Estimates, from a fitted model

# ML-estimated band gap [eV]; ML-estimated bulk modulus [GPa]; ML-estimated total thermal conductivity [W/(m K)]; ML-estimated Debye θ [kelvins]
SrGdCrSe3 is 1.20 52 1.18 231
K3Bi5SeS8 is 1.12 32 0.64 196
Ba3FeSe4Br is 1.38 35 0.79 192
Ca2MnRu0.1Re0.9O6 is 0.92 150 2.79 454
V3Sb2S6 is 0.45 66 1.59 298
Ag5GaTe4 is 0.71 42 0.336 149
K2CdGeTe4 is 1.37 18 0.67 150
CuGeSbSe is 0.74 63 3.81 246
RbMgSbSe3 (P2_1/c) is 1.78 20 0.65 167
P4H19Cs19Hg7N4Se19 is 2.14 15 0.445 125
MgS0.08Te0.92 (P6_3mc) is 3.38 41 3.30 203
Sc2CrFeO6 (P21/c) is 1.86 190 5.4 613
KCl0.99Br0.01O3 is 7.86 17 1.23 242
Lu0.7Pr0.3NbO4 is 4.59 160 2.39 397
La9Lu3Zn2Cd2S22 is 2.48 70 1.08 273
Bi1.8Sb0.2YO4Cl is 2.36 76 1.61 299
Fe0.85Ni0.15Se is 0.69 49 1.85 222
Cu2ZnSn0.12Ge0.88S4 is 2.03 80 3.25 342
Cs2SnBr0.18Cl5.82 is 4.48 10 0.73 131
InP0.98Sb0.02 is 1.30 68 28.3 298
Ba2As1.41Sb0.59S5 is 1.92 30 0.70 216
Ga1.19Sb0.81Se0.15 is 0.67 59 5.2 256
Ba2YbVO6 is 3.46 110 2.78 368
Fe0.95Os0.05P4 is 0.25 140 12.9 677
NaSb3PbS6 is 1.56 29 0.66 198
LiGa0.13In0.87Te2 is 1.78 28 2.53 177
Ga0.83In0.17As0.173Sb0.827 is 0.58 58 4.80 260
Nb2AgPF10 is 2.58 20 0.74 203
La8Sb2Te15 is 0.47 54 1.32 206
Pt(AsO3)2 is 2.53 170 12.5 482
Gd2AlO4Cl is 5.89 100 2.93 378
Tl2InScSe4 is 1.26 34 0.57 173